amorphous SiO2/HfO2 interface modified by an oxide layer of 50 at.% Ra and 50 at.% Yb on a cation basis; ML-r²SCAN (remark: a learned potential made the glass; this method failed a lab check; the HfO2 is largely crystalline); threshold voltage shift: -0.773 V
perovskite scandium chromite, for T = 300 K; ML-r²SCAN+U; isotopically pure lattice thermal conductivity: 6.1 W m-1 K-1
Al4CO4(110) [Cmc21]/Zr3GeO8(101) [I-42m] heterointerface; ML-r²SCAN+rVV10 with HSE06 band edges; band offset VBM(film) − VBM(substrate): 1.04 eV
hexagonal Hf3Rh2Zn3 (space group P-62m); ML-r²SCAN, quasi-harmonic to first order; αV/3 at 300 K (r2SCAN): 10.8 10⁻⁶/K
cubic Au3NbTe4 (space group P-43m), Ti replacing Nb; ML-HSE (remark: further charges may be stable); (0/-) level relative to the valence band maximum: 0.04 eV
Ga2AsSb with a Si0.8Ta0.2O1.8N0.2 overlayer; ML-r²SCAN with hybrid band edges (remark: a learned potential made the glass; this method failed a lab check); conduction-edge offset (barrier for electrons): 2.82 eV
triclinic BiCa4Fr3O12Rb3Y (space group P1), for T = 300 K; ML-r²SCAN; isotopically pure lattice thermal conductivity: 1.42 W m-1 K-1
orthorhombic Cl2Na5S4Ta (space group Amm2); ML-r²SCAN+rVV10; hole mass: 1.81 mₑ
monoclinic Li2Se4SnZn (space group Pc); an ML model of an optimally tuned hybrid with spin-orbit coupling; predicted band gap: 3.13 eV
TiN(001) on ZrO2(−111) (baddeleyite structure); ML-r²SCAN+rVV10 (remark: this method failed a lab check); ideal work of separation (W_sep): 1.24 J m-2
monoclinic Be12N24Si7Sn5 (space group C2); ML-r²SCAN+rVV10; modulus of rigidity: 145 GPa
NiSi on α-Ga2O3(0001); ML-r²SCAN with HSE06 band edges (remark: this method failed a lab check); Schottky barrier to the conduction band: 0.44 eV
monoclinic In2O9Y4 (space group P21/c); ML-G0W0 with spin-orbit coupling; predicted band gap: 4.69 eV
non-crystalline Co38Fe23Zr22Ta17; ML-r²SCAN (remark: a learned potential made the glass); density: 9.72 g/cm3
Pb0.5Al0.26Ta0.24O1.36N0.09 glass; ML-r²SCAN with HSE06's shift (remark: a learned potential made the glass; this method failed a lab check); predicted Tauc gap energy ET: 3.54 eV
tetragonal Co15Ge16Mg16Sn (space group I-42m); ML-r²SCAN; bulk modulus K: 87 GPa